Approximate values: calculated results with some random noise added.

If you need the VBO (PtSeTe relative to MoSSe) for the MoSSe/PtSeTe vdW heterojunction (remark: this method failed a lab check: barrier for holes), approximate r²SCAN+rVV10 with HSE06 band edges gives 0.73 eV.
The approximate r²SCAN (Ansatz, on a learned potential's structure, mesh ang: 32) number for the per-defect segregation energy of a Σ5(210) Ir GB with Si_i at site 1 is about -1.73 eV.
For the hole Schottky barrier of HfNi2Si2 on AlGaN2(000-1) (remark: this method failed its lab check), approximate r²SCAN with HSE06 band edges yields about 3.11 eV.
What does approximate r2SCAN give for the metastable ε(0/-) − E_v of the O_N defect in β-trisilicon tetranitride (remark: the host may rearrange around O_N(-1))? about 3.16 eV.
Entry for Sn in place of Ge or Si at the interface of Si0.75Ge0.25 on Si(110) (1.19×10¹⁴ per cm²) (remark: the alloy is an ordered stand-in): approximate HSE06 E(impurity at interface) − E(impurity in bulk Si) = about 0.04 eV.
Modelling the Zn0.125Mg0.875S0.625Te0.375/Zn0.8125Cd0.1875Se0.1875Te0.8125 heterojunction on GaSb(001) with approximate HSE06+SOC, one finds that the VBO (Zn0.125Mg0.875S0.625Te0.375 relative to Zn0.8125Cd0.1875Se0.1875Te0.8125) is about -0.83 eV.
Estimated VBO (GaP relative to Al0.25Ga0.75As0.125P0.875) for GaP/Al0.25Ga0.75As0.125P0.875 on GaP(001) (approximate HSE06+SOC): about -0.08 eV.
Approximate HSE06+SOC VBO (AlAs0.5625P0.4375 relative to AlP) for AlAs0.5625P0.4375/AlP on In0.125Al0.875P(001): about 0.5 eV.
For the N_O–La_Hf center in zircon-type hafnium(IV) silicate (remark: La_Hf–N_O(+1) has rearranged away from the named sites; the host may rearrange around La_Hf–N_O(+1)), we find the approximate HSE06 metastable E_c − ε(2+/+) to be 6.1 eV.
As for substitutional Se on Ge or Si sites at the Si/Si0.75Ge0.25(001) heterointerface (areal density 1.66 × 10¹⁴ cm⁻²) (remark: the alloy is an ordered stand-in), the interfacial segregation energy relative to bulk Si0.75Ge0.25 with approximate r2SCAN comes out at about -0.06 eV.
When Ia-3 La2O3(110) on P-4m2 AlInP2(112) [zincblende (110)] is treated with approximate r²SCAN+rVV10 with HSE06 band edges, the VBO (La2O3 relative to AlInP2) is about -2.13 eV.
Approximate r²SCAN+rVV10 with HSE06 band edges | LaOCl on SnS (remark: this method failed a lab check: barrier for holes) | VBO (SnS relative to LaOCl) | 2.9 eV
Within the approximate r²SCAN+rVV10 with HSE06 band edges approximation, the VBO (ZnO relative to Al2O3) for a ZnO(10-10)/rhombohedral Al2O3(01-12) heterostructure takes the value about 1.88 eV.
Approximate r2SCAN predicts the Gibbs free energy of grain boundary segregation for Br in Cu at 750 K to be -0.98 eV.
Note on a vacancy of Si next to interstitial H in diamond cubic Si (Fd-3m): binding energy (neutral defects, energy cost of separating the pair) with approximate HSE06 is 2.4 eV.
The short answer is that the approximate HSE06 migration barrier in all three dimensions for Ag migration by the interstitial mechanism in CdTe (F-43m, zinc-blende, charge +1) is 0.32 eV.
The approximate HSE06+SOC result for the VBO (Al0.9375Ga0.0625P relative to GaAs0.1875P0.8125) of Al0.9375Ga0.0625P/GaAs0.1875P0.8125 on GaAs0.0625P0.9375(001) is -0.8 eV.
